monolayer MoSe2 in contact with RuO2 (110) was studied in ML-r2SCAN+rVV10 with HSE06 band edges (remark: this method failed a lab check), where its n-type barrier height equals 1.4 eV.
the Pd (111)/LaInO3 (100) interface was studied in ML-r2SCAN+rVV10 with HSE06 band edges, where its n-type barrier height equals 2.1 eV.
A silicon-for-aluminum substitution in BaAl(BO3)F2 [P-62c] was studied in ML-r2SCAN with HSE06 band edges (remark: further charges may be stable), where its ε(0/1+) − Ev equals 6.8 eV.
Within ML-r2SCAN with HSE06 band edges, NiAs2 on Si(001), with segregated Ca (remark: this method failed a lab check) is found to have an n-type barrier height of 0.3 eV.
Within ML-r²SCAN, K6Y8Pb3Se6O28 [P1] is found to have an E_f of -2.3 eV per atom.
the interface of PbTiO3 with SrTixGe1−xO3 (x = 0.75), pseudomorphic on Ba0.5Pb0.5TiO3(001) was studied in an ML model of a dielectric-dependent hybrid with spin–orbit coupling (remark: this method failed a lab check), where its electron barrier from PbTiO3 into SrTi0.75Ge0.25O3 equals 0.2 eV.
Cs3RbTi2F12 [Cmc21] was studied in ML-r2SCAN0 (remark: without LO-TO splitting), where its top zone-centre optical mode equals 685 1/cm.
SrAs7PO21 [P-1] was studied in ML-HSE06, on the structure from r2SCAN+rVV10, where its high-frequency dielectric constant (HSE06) equals 3.3.
CdTe (001) contacted by VRh3 was studied in ML-r²SCAN, where its interfacial energy per unit area (γ_int) equals 0.9 J/m^2.
In0.5Ga0.5As/In0.4375Al0.5625As on In0.5Al0.5P(001) was studied in ML-HSE06 with spin–orbit coupling (remark: this method failed a lab check), where its electron barrier from In0.5Ga0.5As into In0.4375Al0.5625As equals 0.6 eV.
Within ML-r2SCAN with HSE06's shift, amorphous Si79P21 oxynitride with 30% N (remark: a learned potential made the glass; this method failed a lab check) is found to have a predicted Tauc-plot optical bandgap of 5.6 eV.
Within ML-r2SCAN+rVV10, NaPuH2Br8 [P-1] is found to have a hole eff. mass of 5 m_0.